Surrogate-model predictions

Compound & Space group & System & Theory & Remark & Result \\
\hline
α-Al2O3 & - & vacancy left by a missing O atom directly beside Li substituting for Al & ML-estimated HSE06 & shallow levels aren't counted & transition level above valence band (-1/-2) 5.27 eV \\
beta-Ga2O3 & C2/m & interstitial Cr next to interstitial O & ML-estimated HSE06 & - & binding energy of the pair in charge state 0 2.15 eV \\
Si & Fd-3m & substitutional Ag on the Si sublattice diffusing with a Si vacancy, q = 0, diamond-cubic & surrogate r2SCAN & - & hopping barrier for long-range diffusion 1.48 eV \\
hafnon (HfSiO4) & - & substitutional B on the Si site in the first coordination shell of a single In atom replacing Si & ML-HSE06 & - & binding energy with the Fermi level at the valence band's top 0.79 eV \\
zinc-blende GaSb & F-43m & Fe on Ga's site next to Sr on Ga's site & ML-estimated HSE06 & - & binding energy (positive if they attract) (Fe_Ga(-1) + Sr_Ga(-1) + h⁺ → Fe_Ga–Sr_Ga(-1)) 0.05 eV \\
m-HfO2 & - & Sc on Hf's site next to Ta on Hf's site & surrogate HSE06 & - & energy released by the reaction Sc_Hf(-1) + Ta_Hf(-1) → Sc_Hf–Ta_Hf(-2) -0.15 eV \\
wurtzite GaN & - & oxygen substituting for nitrogen paired with a rhenium atom occupying a gallium site & surrogate HSE06 & shallow levels aren't counted & +1/0 thermodynamic level below the CBM 0.88 eV \\
BeO & P63mc & +1 state of Ru interstitial, wurtzite & ML-HSE06 & - & activation energy for migration 1.41 eV \\
zinc-blende GaP & - & interstitial Br atoms in charge state -1 & surrogate r2SCAN & - & migration barrier 0.91 eV \\
zinc-blende GaAs & F-43m & Cu_Ga-Na_Ga complex & surrogate HSE06 & shallow levels aren't counted & transition level for -2/-3 relative to the VBM 0.79 eV \\
4H-SiC & - & complex formed by a vanadium atom occupying a Si lattice site and a vanadium atom occupying a Si lattice site & estimated HSE06 & - & binding energy (positive if they attract) (vanadium_Si(-1) + vanadium_Si(0) → vanadium_Si–vanadium_Si(-1)) 0.41 eV \\
LaAlO3 & R-3c & N migration by the interstitial mechanism, rhombohedral, charge +1 & ML-HSE06 & - & migration barrier 2.09 eV \\
rutile TiO2 & - & complex of F substituting for O and P substituting for O & surrogate HSE06 & - & complex binding energy for total charge +6 0.06 eV \\
monoclinic ZrO2 & - & Sc on Zr's site next to Sn on Zr's site & surrogate HSE06 & - & binding energy in the neutral charge state 0.13 eV \\
β-Si3N4 & - & potassium replacing a silicon atom paired with a vacant nitrogen site & estimated HSE06 & shallow levels aren't counted & transition level above valence band (0/-2) 2.1 eV \\
diamond & - & diffusing Ag interstitials, q = -1 & ML-r2SCAN & - & hopping barrier for long-range diffusion 5.17 eV \\
cubic In2O3 & - & nearest-neighbor pair of Cd on the In site and Be on the In site & ML-HSE06 & shallow levels aren't counted & +2/+1 transition level relative to the CBM (downward) 2.41 eV \\
SiO2 & - & Br atom at an interstitial site [+1], α-quartz & surrogate HSE06 & - & kinetic barrier to long-range diffusion 0.56 eV \\
LiTaO3 & R3c & Te migration by the interstitial mechanism, rhombohedral, charge +2 & ML-predicted r2SCAN & - & diffusion barrier 1.72 eV \\
wurtzite AlN & - & As_N-Li_i pair & ML-HSE06 & - & binding energy (Fermi level at mid-gap) 0.23 eV \\
alpha-quartz GeO2 & P3121 & Ti in place of one Ge atom next to a Cu_i interstitial & ML-predicted HSE06 & - & equilibrium binding energy at the conduction band's bottom 0.53 eV \\
2H-WSe2 & P63/mmc & complex of niobium replacing a tungsten atom and a Mn_i interstitial & ML-HSE06 & shallow levels aren't counted & ε(+2/+1) measured down from the conduction band edge 0.81 eV \\
periclase (MgO) & - & Ca substituting for Mg immediately neighbouring an extra Be atom between lattice sites & estimated HSE06 & - & energy gain upon Ca_Mg(0) + Be_i(+2) → Ca_Mg–Be_i(+2) 0.07 eV \\
2H-WS2 & P63/mmc & Hf_W-I_S pair & surrogate HSE06 & shallow levels aren't counted & 0/-1 level relative to the VBM 0.12 eV \\
SnO2 & P42/mnm & Re migration by the vacancy mechanism, rutile, on Sn's site, paired with a vacancy of Sn, charge -1 & ML-r2SCAN & - & migration energy 3.87 eV \\
zircon, ZrSiO4 & - & nearest-neighbour configuration of a vacancy on the Zr sublattice and a single Ti atom replacing Zr & ML-predicted HSE06 & - & energy gain upon Ti_Zr(0) + v_Zr(-4) → Ti_Zr–v_Zr(-4) 0.35 eV \\
ZnTe & F-43m & H_i interstitial beside As replacing a Te atom & ML-estimated HSE06 & - & pair binding energy (As_Te(-1) + H_i(-1) → As_Te–H_i(-2)) -0.08 eV \\
CaF2 & Fm-3m & +1 state of Nb_Ca with a neighbouring V_Ca, fluorite-type & ML-estimated r2SCAN & - & activation energy for migration 2.92 eV \\
boron nitride (BN) & F$\bar{4}$3m, no. 216 & interstitial vanadium next to interstitial Na & surrogate hybrid DFT (HSE06) & - & complex binding energy (positive = bound) for neutral defects 2.48 eV \\
bixbyite Sc2O3 & - & C_O-La_Sc pair & ML-predicted HSE06 & shallow levels aren't counted & ε(0/-1) referenced to the valence band edge 3.45 eV \\
hexagonal La2O3 & - & C_La substitution paired with Si at a La site & estimated HSE06 & - & association energy for C_La(+4) + Si_La(+1) → C_La–Si_La(+5) 0.71 eV \\